Approximate values from a learned model for known or invented materials

With ML-HSE06 + SOC, we obtain for the In0.6875Ga0.3125As/GaAs heterojunction (substrate: GaAs(001)) (remark: this method failed a lab check) a conduction band discontinuity ΔE_c (positive if higher in GaAs) of 0.51 eV.